Crystal, Functional, Remark, n-type Schottky barrier [eV]
film of P-6m2 molybdenum phosphide (10-10) on P6_3mc indium nitride (10-10), ML-r2SCAN+rVV10 with HSE06 band edges, this method failed a lab check, -0.82
film of Pnnm chromium tetraboride (100) on P2_1/m zirconium trisulfide (001), ML-r2SCAN+rVV10 with HSE06 band edges, this method failed a lab check, 0.19
film of P-62m tantalum nitride (10-11) on P-3m1 Ag2BaS2(0001), ML-r2SCAN+rVV10 with HSE06 band edges, this method failed a lab check, 0.07
film of Cmcm zirconium monosilicide (111) on F-43m YNiSb(110), ML-r2SCAN+rVV10 with HSE06 band edges, this method failed a lab check, 0.14
film of Pa-3 copper disulfide (100) on Pmmm potassium aurate (010), ML-r2SCAN+rVV10 with HSE06 band edges, this method failed a lab check, 2.08
film of Pm-3m NbIr3(100) on R-3m KPrO2(10-14), ML-r2SCAN+rVV10 with HSE06 band edges, this method failed a lab check; 4f levels left out, 1.21
film of Aem2 Ta3S2(010) on P-3m1 magnesium bromide (0001), ML-r2SCAN+rVV10 with HSE06 band edges, this method failed a lab check, 2.44
film of Fm-3m lanthanum bismuthide (100) on P4/nmm lanthanum copper oxyselenide (102), ML-r2SCAN+rVV10 with HSE06 band edges, this method failed a lab check, 1.45
film of Im-3m tungsten(110) on Ia-3 scandium oxide (110), ML-r2SCAN+rVV10 with HSE06 band edges, this method failed a lab check, 1.60
film of Fm-3m lanthanum(111) on P-4m2 InGaP2(100) [zincblende (110)], ML-r2SCAN+rVV10 with HSE06 band edges, this method failed a lab check, 0.75
"film of P6_3/mmc magnesium(10-11) on Fm-3m barium oxide (100), coincidence cell 2", ML-r2SCAN+rVV10 with HSE06 band edges, this method failed a lab check, 0.29
film of Pm-3m TmIn3(100) on P4_12_12 tellurium dioxide (100), ML-r2SCAN+rVV10 with HSE06 band edges, this method failed a lab check; 4f levels left out, 1.32